Predictions of a model fitted to DFT

ML-r2SCAN+U shifted to the HSE06 gap gives Ge1 Mg1 O6 Y2 (P2₁/c) a predicted blueshift of the absorption onset from the bandgap of 0.21 eV.
ML-r2SCAN shifted to the HSE06 gap gives TaPdAl (F-43m) a predicted blueshift of the absorption onset from the bandgap of 0.16 eV.
ML-r2SCAN shifted to the HSE06 gap predicts that Cs4 O12 Th3 U1 (Im3̄m) has a predicted blueshift of the absorption onset from the bandgap of 0.95 eV.
ML-r2SCAN+rVV10 shifted to the HSE06 gap predicts that C₁₈H₁₁ICl₂O (P1̄) has a predicted blueshift of the absorption onset from the bandgap of 0.06 eV.
ML-r2SCAN shifted to the HSE06 gap gives Cs1 H2 S2 Sb1 (I4/m) a predicted blueshift of the absorption onset from the bandgap of 0.20 eV.
ML-r2SCAN shifted to the HSE06 gap predicts that Ba4RhReO8 (P1) has a predicted blueshift of the absorption onset from the bandgap of 0.14 eV.
ML-r2SCAN shifted to the HSE06 gap predicts that CaPbAs2O7 (P-1) has a predicted blueshift of the absorption onset from the bandgap of 0.15 eV.
ML-r2SCAN shifted to the HSE06 gap gives ordered Sr₀.₅Ca₀.₅ZnSO (Pca2₁) a predicted blueshift of the absorption onset from the bandgap of 0.08 eV.
ML-r2SCAN+U shifted to the HSE06 gap predicts that Mg2 Mn3 O24 P6 Sn1 (P1) has a predicted blueshift of the absorption onset from the bandgap of 0.07 eV.
ML-r2SCAN+rVV10 shifted to the HSE06 gap gives Ca6 N2 Po3 (I4/mmm) a predicted blueshift of the absorption onset from the bandgap of 0.17 eV.
ML-r2SCAN shifted to the HSE06 gap predicts that I2 In2 O5 Ra3 (I4/mmm) has a predicted blueshift of the absorption onset from the bandgap of 0.28 eV.
ML-r2SCAN shifted to the HSE06 gap gives Ag6 Cd2 Ge3 S12 Zn1 (P1) a predicted blueshift of the absorption onset from the bandgap of 0.10 eV.